Neural-network predictions for materials that may not exist:

Compound  Space group  Functional  Remark  Result
Sr5Pd2Sn  I4/mcm  ML-DFT (r2SCAN)  -  elastic constant C13 23 GPa
Y3IrPt2In2Sn  Amm2  ML-DFT (r2SCAN)  probably metallic, and in good metals electrons carry most of the heat  theoretical minimum κ_L 0.582 W/m·K
NiCo3Cr  P-1  ML-DFT (r2SCAN)  -  rms band velocity at the Fermi level 2.51 ×10⁵ m/s
TaPd2AgS4  P-42m  ML-hybrid DFT (HSE06)  -  refraction index 2.36